Estimated by a model fitted to DFT

Compound  Symmetry  Case  Functional  Remark  Result
θ-aluminum(III) oxide  -  vacancy-mediated Ta diffusion on the Al sublattice, 1- charge state  surrogate DFT (r2SCAN)  -  migration barrier 2.79 eV
diamond cubic Si  Fd-3m  F on Si's site next to interstitial C  ML-estimated hybrid DFT (HSE06)  -  pair binding energy (> 0 is attractive) for F<sub>Si</sub> (q = -1) + C<sub>i</sub> (q = 0) → (F<sub>Si</sub>-C<sub>i</sub>) (q = -1) 3.28 eV
4H-carborundum  -  pair made of a B-on-C substitution and interstitial Cu  estimated hybrid DFT (HSE06)  -  pair binding energy (> 0 is attractive) for Fermi level at the conduction band minimum 0.26 eV
zinc-blende GaP  F-43m  In on Ga's site next to interstitial H  ML-predicted hybrid DFT (HSE06)  -  pair binding energy (> 0 is attractive) for neutral pair from neutral constituents 0.02 eV
2H-aluminium nitride  -  pair made of interstitial K and interstitial O  estimated hybrid DFT (HSE06)  shallow levels aren't counted  (1+/1-) charge transition level above the VBM 2.58 eV
monoclinic hafnium(IV) oxide  P2<sub>1</sub>/c, No. 14  pair made of a Ni-on-Hf substitution and a P-on-O substitution  ML-hybrid DFT (HSE06)  -  pair binding energy (> 0 is attractive) for neutral pair from neutral constituents 4.53 eV
h-BN  P63/mmc  Mg on B's site next to interstitial Li  ML-hybrid DFT (HSE06)  -  pair binding energy (> 0 is attractive) for Mg<sub>B</sub> (q = -1) + Li<sub>i</sub> (q = +1) → (Mg<sub>B</sub>-Li<sub>i</sub>) (q = 0) 2.32 eV
rutile (titanium(IV) oxide)  -  pair made of a Se-on-O substitution and a Sr-on-Ti substitution  ML-predicted hybrid DFT (HSE06)  -  pair binding energy (> 0 is attractive) for Se<sub>O</sub> (q = 0) + Sr<sub>Ti</sub> (q = -2) → (Se<sub>O</sub>-Sr<sub>Ti</sub>) (q = -2) 0.04 eV
α-quartz silicon(IV) oxide  P3<sub>2</sub>21, No. 154  pair made of a Na-on-Si substitution and interstitial Li  ML-predicted hybrid DFT (HSE06)  shallow levels aren't counted  (0/1-) charge transition level above the VBM 2.3 eV
ordered Hf<sub>0.5</sub>Zr<sub>0.5</sub>O<sub>2</sub>  Pc, No. 7  pair made of interstitial Be and interstitial N, modeled as an ordered alloy  estimated hybrid DFT (HSE06)  -  pair binding energy (> 0 is attractive) for Fermi level in the middle of the gap 1.04 eV
cassiterite (tin(IV) oxide)  -  pair made of a C-on-O substitution and interstitial F  surrogate hybrid DFT (HSE06)  shallow levels aren't counted  (3+/1+) charge transition level below the CBM 1.07 eV